# Approximate values from a learned model

ML-DFT (PBEsol) run on AsS (space group P4/mmm, #123) finished: predicted band-gap energy = 0.0 eV
ML-DFT (r2SCAN) run on As4ON6 (space group Pnnm, #58) finished: CBM effective mass = 0.5 m_e